Surrogate-model predictions

niobium diantimonide (001)/cadmium oxide (100) by ML-r²SCAN+rVV10 (remark: this method failed a lab check: work of separation) -> ideal work of separation (W_sep) 2.1 J/m²
Pm-3m KMgH3(110) on Fm-3m MgSe(100) by ML-r²SCAN+rVV10 -> ideal work of separation (W_sep) 0.7 J/m²
vanadium phosphide (10-10)/iron monosilicide (100) by ML-r²SCAN+rVV10 (remark: this method failed a lab check: work of separation) -> ideal work of separation (W_sep) 3.2 J/m²
palladium(100)/bismuth orthosilicate (100) by ML-r²SCAN+rVV10 (remark: this method failed a lab check: work of separation) -> ideal work of separation (W_sep) 1.3 J/m²
SiC2N4(110)/thorium dioxide (110) by ML-r²SCAN+rVV10 -> ideal work of separation (W_sep) 0.7 J/m²
Im-3m W(110) on I-42d MgGeP2(110) by ML-r²SCAN+rVV10 (remark: this method failed a lab check: work of separation) -> ideal work of separation (W_sep) 3 J/m²
P4132 Ta3Al2C(100) on Pm-3m TiRu(100) by ML-r²SCAN+rVV10 -> ideal work of separation (W_sep) 5.7 J/m²
Ti2GaN(0001)/NbRu(110) by ML-r²SCAN+rVV10 -> ideal work of separation (W_sep) 5.2 J/m²
ruthenium dioxide (101)/KAgO(110) by ML-r²SCAN+rVV10 (remark: this method failed a lab check: work of separation) -> ideal work of separation (W_sep) 0.9 J/m²
hexagonal cobalt(10-10)/CZTS(001) by ML-r²SCAN+rVV10 (remark: this method failed a lab check: work of separation) -> ideal work of separation (W_sep) 2.1 J/m²
neodymium oxybromide (001)/orthorhombic strontium zirconate (010) by ML-r²SCAN+rVV10 -> ideal work of separation (W_sep) 0.5 J/m²
P63/m Nb3Se4(10-10) on P63/m Nb3S4(10-10) by ML-r²SCAN+rVV10 -> ideal work of separation (W_sep) 2.2 J/m²
R-3 NiTiO3(10-11) on P212121 ZnO2H2(001) by ML-r²SCAN+rVV10 -> ideal work of separation (W_sep) 1.3 J/m²
nickel germanide (101)/trinickel boride (001) by ML-r²SCAN+rVV10 -> ideal work of separation (W_sep) 3.7 J/m²
zinc diarsenide (100)/calcium hydride bromide (001) by ML-r²SCAN+rVV10 -> ideal work of separation (W_sep) 0.2 J/m²
I4/mmm TiH2(101) on P4/nmm CuMnAs(100) by ML-r²SCAN+rVV10 -> ideal work of separation (W_sep) 1.8 J/m²
Ti2GaN(0001)/CsAgO(101) by ML-r²SCAN+rVV10 (remark: this method failed a lab check: work of separation) -> ideal work of separation (W_sep) 2.7 J/m²
lead(111)/strontium molybdate(IV) (110) by ML-r²SCAN+rVV10 (remark: this method has passed no lab check, and failed one on pairs that react) -> separation work 0.8 J/m²
P213 RuSi(100) on P42/mnm SnO2(100) by ML-r²SCAN+rVV10 -> ideal work of separation (W_sep) 2 J/m²
hafnium monosilicide (110)/aluminum phosphide (110) by ML-r²SCAN+rVV10 (remark: this method failed a lab check: work of separation) -> ideal work of separation (W_sep) 1.7 J/m²
zinc telluride (110)/gadolinium indate (10-10) by ML-r²SCAN+rVV10 -> ideal work of separation (W_sep) 0.7 J/m²
CaMg2Bi2(0001)/silver aluminum selenide (110) by ML-r²SCAN+rVV10 -> ideal work of separation (W_sep) 0.7 J/m²
TiRu(110)/indium arsenide (110) by ML-r²SCAN+rVV10 (remark: this method failed a lab check: work of separation) -> ideal work of separation (W_sep) 2.5 J/m²
R-3c TeO3(01-12) on I41/amd SrCu2O2(100) by ML-r²SCAN+rVV10 -> ideal work of separation (W_sep) 2.2 J/m²